# A fitted model's guesses for possibly hypothetical materials

Task: estimate the ML-r2SCAN+rVV10 result for Pd3AsF9 (No. 14).
Answer: m*_DOS (electrons) 6 m0

Task: estimate the ML-r²SCAN result for Au2Ir2La3Si4 (No. 71).
Answer: formation energy with SOC -1.0 eV/atom

Task: estimate the ML-r2SCAN+rVV10 result for InCd2AgSe4 (No. 121).
Answer: c_V(298 K) 0.25 kJ/(kg K)

Task: estimate the ML-HSE06 result for PtNaKSiTe4 (No. 140).
Answer: electronic dipole polarizability 39 Å³ per formula unit

Q: What does ML-r2SCAN+rVV10 give for Pt(111) deposited on N-ended MoN(11−20) (remark: this method failed a lab check)?
A: The contact angle θ is 92 °.

Q: What does ML-r2SCAN with spin–orbit coupling give for C26H36N2Nb2 (P-1)?
A: The conduction-band spin-splitting coefficient α is 0.000 eV Å.

Q: What does ML-r²SCAN give for Sn2Ag3In3AlSc3 (No. 156)?
A: The imaginary part of the interband dielectric function at 3 eV is 16.

Q: What does ML-r²SCAN give for Ta4V2Ho (No. 139)?
A: The Debye characteristic temperature is 254 K.

Task: estimate the ML-r²SCAN result for CuZr3Mg2Y2La (No. 129).
Answer: second-order elastic constant C44 37 GPa

Task: estimate the ML-r2SCAN+rVV10 result for PuCs2S3 (No. 11).
Answer: density 5.1 g/cc

Q: What does ML-r²SCAN give for Y2B2O (No. 166)?
A: The V/N is 13 A^3/atom.

Task: estimate the ML-r²SCAN result for Hf4Si23N36 (P-1).
Answer: net spin moment 0.00 μB/atom